Machine-learning estimates, not calculations

Fm-3m LaSe(100) on Fm-3m MgSe(100)
functional: ML-estimated r²SCAN+rVV10
remark: this method failed a lab check: work of separation
work of separation: 0.7 J/m2

LaLuO3(100) (Pnma) covered by Ag(100) (Fm-3m)
functional: ML-estimated r²SCAN+rVV10
remark: this method failed a lab check: work of separation
work of separation: 1 J/m2

Al(100) (Fm-3m) covered by Rh(111) (Fm-3m)
functional: ML-estimated r²SCAN+rVV10
work of separation: 5.12 J/m2

Pm-3n W(111) on P63/mmc NiSb(0001)
functional: ML-estimated r²SCAN+rVV10
work of separation: 5.36 J/m2

PdF4(010) (Fdd2) covered by Co(110) (Fm-3m)
functional: ML-estimated r²SCAN+rVV10
remark: this method failed a lab check: work of separation
work of separation: 3.81 J/m2

I4/mcm Nb5Si3(100) on Pca21 HfO2(100)
functional: ML-estimated r²SCAN+rVV10
remark: this method failed a lab check: work of separation
work of separation: 2.08 J/m2

InBi(001) (P4/nmm) covered by TaNi2(001) (I4/mmm)
functional: ML-estimated r²SCAN+rVV10
work of separation: 2.35 J/m2

InN(11-20) (P6_3mc) covered by TiNiSn(100) (F-43m)
functional: ML-estimated r²SCAN+rVV10
work of separation: 3.01 J/m2

Hf(0001)/YSi(010) interface
functional: ML-estimated r²SCAN+rVV10
remark: this method has passed no lab check, and failed one on pairs that react
work of separation: 2.34 J/m2

LaInO3(100) (Pnma) covered by CaZrO3(010) (Pnma)
functional: ML-estimated r²SCAN+rVV10
work of separation: 1.28 J/m2

Ir2Si(100) (Pnma) covered by Cu(110) (Fm-3m)
functional: ML-estimated r²SCAN+rVV10
work of separation: 4.26 J/m2

Fm-3m Au(111) on Cmcm CaAg(111)
functional: ML-estimated r²SCAN+rVV10
work of separation: 2.25 J/m2

Fm-3m Ca(100) on Pm-3m Ba3SnO(100)
functional: ML-estimated r²SCAN+rVV10
work of separation: 1.27 J/m2

ScCl3(0001) (R-3) covered by Th(111) (Fm-3m)
functional: ML-estimated r²SCAN+rVV10
remark: this method failed a lab check: work of separation
work of separation: 0.54 J/m2

BaZrO3(100) (Pm-3m) covered by LaSeF(10-10) (P6_3/mmc)
functional: ML-estimated r²SCAN+rVV10
work of separation: 0.91 J/m2

BAs(110) (F-43m) covered by ScS(100) (Fm-3m)
functional: ML-estimated r²SCAN+rVV10
remark: this method failed a lab check: work of separation
work of separation: 1.24 J/m2

Li2Te(111) (Fm-3m) covered by AlB2(0001) (P6/mmm)
functional: ML-estimated r²SCAN+rVV10
remark: this method failed a lab check: work of separation
work of separation: 0.51 J/m2

MoO3(100) (Pnma) covered by Hf2Ge(101) (I4/mcm)
functional: ML-estimated r²SCAN+rVV10
remark: this method failed a lab check: work of separation
work of separation: 3.26 J/m2

Fd-3m ZrMo2(111) on Pnma BaCO3(100)
functional: ML-estimated r²SCAN+rVV10
remark: this method failed a lab check: work of separation
work of separation: 1.3 J/m2

LaRu2(100) (Fd-3m) covered by PdSi(011) (Pnma)
functional: ML-estimated r²SCAN+rVV10
work of separation: 3.33 J/m2

LaScO3(001) (Pnma) covered by CuGaSe2(110) (I-42d)
functional: ML-estimated r²SCAN+rVV10
work of separation: 1.19 J/m2

CuAl(10-1) (C2/m) covered by ErAs(100) (Fm-3m)
functional: ML-estimated r²SCAN+rVV10
work of separation: 1.7 J/m2

Ni(001)/MoB(112) interface
functional: ML-estimated r²SCAN+rVV10
remark: this method has passed no lab check, and failed one on pairs that react
work of separation: 4.69 J/m2

RuAl(111) (Pm-3m) covered by Pd(110) (Fm-3m)
functional: ML-estimated r²SCAN+rVV10
work of separation: 4.66 J/m2